# ML estimates for known or invented materials

With an ML model of a dielectric-dependent hybrid+SOC, we obtain for SrGeO3/BiSc0.75Al0.25O3 grown on SrTiO3(001) (remark: this method failed a lab check) a conduction band offset Ec(BiAl0.25Sc0.75O3) − Ec(SrGeO3) of 2.1 eV.

Calculations on NaNb0.75Ta0.25O3/AgTaO3 grown on CaTiO3(001) with an ML model of a dielectric-dependent hybrid+SOC (remark: this method failed a lab check) yield a conduction band offset Ec(AgTaO3) − Ec(NaTa0.25Nb0.75O3) of 0.3 eV.

Calculations on Bi0.5Y0.5ScO3/Y0.5La0.5ScO3 grown on KTa0.75Nb0.25O3(001) with an ML model of a dielectric-dependent hybrid+SOC (remark: this method failed a lab check) yield a conduction band offset Ec(La0.5Y0.5ScO3) − Ec(Y0.5Bi0.5ScO3) of 1.2 eV.

Calculations on β-Ga1.25Al0.75O3/β-Ga0.5Al1.5O3 grown on β-Al0.25Ga1.75O3(001) with an ML model of a dielectric-dependent hybrid+SOC (remark: this method failed a lab check) yield a conduction band offset Ec(β-Al1.5Ga0.5O3) − Ec(β-Al0.75Ga1.25O3) of 0.7 eV.

Calculations on BiGaO3/CaSn0.75Hf0.25O3 grown on KTaO3(001) with an ML model of a dielectric-dependent hybrid+SOC (remark: this method failed a lab check) yield a conduction band offset Ec(CaHf0.25Sn0.75O3) − Ec(BiGaO3) of 1.0 eV.

With an ML model of a dielectric-dependent hybrid+SOC, we obtain for PbSnO3/AgNbO3 on SrTiO3(001) (remark: this method failed a lab check) a conduction band offset Ec(AgNbO3) − Ec(PbSnO3) of -0.7 eV.

Calculations on LaGaO3/AgNbO3 grown on La0.5Y0.5ScO3(001) with an ML model of a dielectric-dependent hybrid+SOC (remark: this method failed a lab check) yield a conduction band offset Ec(AgNbO3) − Ec(LaGaO3) of -2.4 eV.

Calculations on PbSn0.25Hf0.75O3/SrSnO3 grown on SrZr0.75Ti0.25O3(001) with an ML model of a dielectric-dependent hybrid+SOC (remark: this method failed a lab check) yield a conduction band offset Ec(SrSnO3) − Ec(PbHf0.75Sn0.25O3) of -0.4 eV.

Calculations on SrTi0.5Zr0.5O3/CaTi0.25Zr0.75O3 grown on PbSnO3(001) with an ML model of a dielectric-dependent hybrid+SOC (remark: this method failed a lab check) yield a conduction band offset Ec(CaZr0.75Ti0.25O3) − Ec(SrZr0.5Ti0.5O3) of 0.1 eV.

Calculations on KTaO3/Pb0.5Sr0.5HfO3 grown on KTaO3(001) with an ML model of a dielectric-dependent hybrid+SOC (remark: this method failed a lab check) yield a conduction band offset Ec(Sr0.5Pb0.5HfO3) − Ec(KTaO3) of 1.1 eV.

Calculations on LaScO3/LaSc0.75Al0.25O3 grown on LaScO3(001) with an ML model of a dielectric-dependent hybrid+SOC (remark: this method failed a lab check) yield a conduction band offset Ec(LaAl0.25Sc0.75O3) − Ec(LaScO3) of 0.1 eV.

With an ML model of a dielectric-dependent hybrid+SOC, we obtain for KSb0.5Ta0.5O3/BaZrO3 grown on LaGaO3(001) (remark: this method failed a lab check) a conduction band offset Ec(BaZrO3) − Ec(KTa0.5Sb0.5O3) of 0.2 eV.